Estimates for ideal, clean interfaces

Task: estimate the surrogate r²SCAN+rVV10 result for R-3m RbSmSe2(10-14) on R3c BiAlO3(11-20).
Answer: work of separation (WoS) 0.99 J/m^2

Task: estimate the surrogate r²SCAN+rVV10 result for tetragonal AgYTe<sub>2</sub>(101) on top of tetragonal LaOF(101).
Answer: work of separation (WoS) 0.78 J/m^2

Q: What does surrogate r²SCAN+rVV10 give for cubic Yb(100) on top of tetragonal LaOF(001) (remark: this method failed a lab check: work of separation)?
A: The work of separation (WoS) is 1.18 J/m^2.

Q: What does surrogate r²SCAN+rVV10 give for cubic BaMoO<sub>3</sub>(100) on top of orthorhombic ZrPtGe(001)?
A: The work of separation (WoS) is 1.97 J/m^2.

Q: What does surrogate r²SCAN+rVV10 give for trigonal Ti<sub>2</sub>O(0001) on top of corundum-type Mg<sub>4</sub>Nb<sub>2</sub>O<sub>9</sub>(0001) (remark: this method failed a lab check: work of separation)?
A: The work of separation (WoS) is 3.08 J/m^2.

Q: What does surrogate r²SCAN+rVV10 give for AgMg(110) bonded to caesium chloride-type RuSi(110) (remark: this method has passed no lab check, and failed one on pairs that react)?
A: The interfacial cleavage energy is 2.53 J/m^2.

Q: What does surrogate r²SCAN+rVV10 give for rock-salt KF(100) on top of cubic SrTiO<sub>3</sub>(110)?
A: The work of separation (WoS) is 0.39 J/m^2.

Q: What does surrogate r²SCAN+rVV10 give for FeB-type ZrGe(010) on top of orthorhombic HfSi<sub>2</sub>(010)?
A: The work of separation (WoS) is 3.18 J/m^2.